Machine-learning estimates, not calculations

When the Ba-Nb pair ($\mathrm{Ba_{Ga}}$–$\mathrm{Nb_{Ga}}$) in alpha-gallium nitride is calculated with estimated HSE06, the binding energy (positive if they attract) (Ba_Ga(-1) + Nb_Ga(+2) → Ba_Ga–Nb_Ga(+1)) is 1.27 eV. When the Sb-Ni pair ($\mathrm{Sb_{C}}$–$\mathrm{Ni_{i}}$) in 4H-silicon carbide is calculated with surrogate HSE06, the binding energy (positive if they attract) (Sb_C(+1) + Ni_i(-1) → Sb_C–Ni_i(0)) is 0.8 eV. When the C-Cl pair ($\mathrm{C_{O}}$–$\mathrm{Cl_{i}}$) in theta-alumina [C2/m] is calculated with ML-predicted HSE06, the binding energy (positive if they attract) (C_O(-1) + Cl_i(0) → C_O–Cl_i(-1)) is 1.45 eV. When the Ga-Na pair ($\mathrm{Ga_{O}}$–$\mathrm{Na_{i}}$) in monoclinic gallium oxide is calculated with ML-estimated HSE06, the binding energy (positive if they attract) (Ga_O(+1) + Na_i(+1) → Ga_O–Na_i(+2)) is -0.13 eV. When the Ga-Ta pair ($\mathrm{Ga_{Al}}$–$\mathrm{Ta_{Al}}$) in wurtzite aluminum nitride is calculated with ML-estimated HSE06, the binding energy (positive if they attract) (between neutral defects) is 0.07 eV. When the Ca-P pair ($\mathrm{Ca_{In}}$–$\mathrm{P_{O}}$) in monoclinic IGZO [P2/m] (atomically ordered alloy) is calculated with ML-predicted HSE06, the binding energy (positive if they attract) (between neutral defects) is 1.92 eV. We ran surrogate HSE06 on Li on Hf's site next to Se on O's site in HfO2 [Pca21] and found that its binding energy (positive if they attract) (Li_Hf(-3) + Se_O(+2) → Li_Hf–Se_O(-1)) is 2.95 eV. We ran ML-predicted HSE06 on Mg on Ti's site next to Se on O's site in anatase TiO2 [I41/amd] and found that its binding energy (positive if they attract) (between neutral defects) is 2.35 eV. We ran ML-estimated HSE06 on Bi on Si's site next to interstitial Li in zinc-blende SiGe [F-43m] (an ordered alloy) and found that its binding energy (positive if they attract) (Bi_Si(-1) + Li_i(+1) → Bi_Si–Li_i(0)) is 0.56 eV. When the Fe-Si pair ($\mathrm{Fe_{Zr}}$–$\mathrm{Si_{O}}$) in monoclinic zirconia [P2$_1$/c] is calculated with estimated HSE06, the binding energy (positive if they attract) (Fermi level at mid-gap) is 2.61 eV. When the P-W pair ($\mathrm{P_{Ga}}$–$\mathrm{W_{Ga}}$) in cubic gallium arsenide is calculated with ML-estimated HSE06, the binding energy (positive if they attract) (Fermi level at mid-gap) is 0.1 eV. We ran ML-HSE06 on C on Si's site next to F on Si's site in diamond cubic Si [Fd-3m] and found that its binding energy (positive if they attract) (C_Si(0) + F_Si(+1) → C_Si–F_Si(+1)) is 1.12 eV. We ran ML-predicted HSE06 on B on N's site next to Na on B's site in h-BN [P63/mmc] and found that its binding energy (positive if they attract) (B_N(+1) + Na_B(0) → B_N–Na_B(+1)) is 4.88 eV. We ran estimated HSE06 on the P-Co pair ($\mathrm{P_{C}}$–$\mathrm{Co_{i}}$) in cubic carbon [Fd-3m] and found that its binding energy (positive if they attract) (P_C(+1) + Co_i(+1) → P_C–Co_i(+2)) is -1.5 eV. We ran ML-predicted HSE06 on B on Zn's site next to interstitial O in wurtzite ZnO [P63mc] and found that its binding energy (positive if they attract) (B_Zn(+1) + O_i(0) → B_Zn–O_i(+1)) is 0.68 eV.